Machine-learning estimates, not calculations

compound & method & remark & interfacial work of separation [J/m²] \\
\hline
titanium monosilicide (110) [Pnma]/zinc hexafluorostannate (01$\bar{1}$2) [R$\bar{3}$] interface & ML-predicted r2SCAN+rVV10 & this method failed a lab check: work of separation & 0.84 \\
cobalt monoboride (001) [Pnma]/boron nitride (100) [F$\bar{4}$3m] interface & ML-predicted r2SCAN+rVV10 & this method failed a lab check: work of separation & 3.22 \\
MnPd(101) [P4/mmm]/tantalum diboride (0001) [P6/mmm] interface & ML-predicted r2SCAN+rVV10 & - & 3.98 \\
C2/m HgCdO2(100) on R-3m NaTlO2(10-14) & ML-predicted r2SCAN+rVV10 & - & 1 \\
cobalt(0001) [P6$_{3}$/mmc]/Pd$_{3}$Sn(100) [Pm$\bar{3}$m] interface & ML-predicted r2SCAN+rVV10 & - & 3.37 \\
film of lithium(110) on Y-terminated aluminium diboride-structured yttrium diboride (0001) & ML-predicted r2SCAN+rVV10 & this method has passed no lab check, and failed one on pairs that react & 1.4 \\
ruthenium ditelluride (110) [Pa$\bar{3}$]/calcium scandate (001) [Pnma] interface & ML-predicted r2SCAN+rVV10 & - & 0.75 \\
P63/mmc Ru(10-11) on I4/mcm Nb5Si3(101) & ML-predicted r2SCAN+rVV10 & - & 5.39 \\
tantalum dioxide (100) [P4$_{2}$/mnm]/dirhodium phosphide (110) [Fm$\bar{3}$m] interface & ML-predicted r2SCAN+rVV10 & - & 0.99 \\
Fd-3m LuRh2(110) on Fm-3m La(110) & ML-predicted r2SCAN+rVV10 & - & 3.5 \\
TaMoN(001) [P4/nmm]/zirconium(10$\bar{1}$0) [P6$_{3}$/mmc] interface & ML-predicted r2SCAN+rVV10 & - & 2.76 \\
tungsten diboride (0001) [P6$_{3}$/mmc]/CoGa(110) [Pm$\bar{3}$m] interface & ML-predicted r2SCAN+rVV10 & - & 4.65 \\